# Output of a DFT surrogate for materials that may not exist (not first-principles results)

At the ML-r²SCAN level, RhPt₂Al₄(123̄5) surface (R3̄m) shows a CO adsorption energy (r2SCAN) of -1.60 eV.
According to ML-r²SCAN+rVV10 with HSE06 band edges, F at the S position in BaPdS₂ (Cmcm) (remark: further charges may be stable) has a (0/+1) thermodynamic transition level above the valence band edge of 0.78 eV.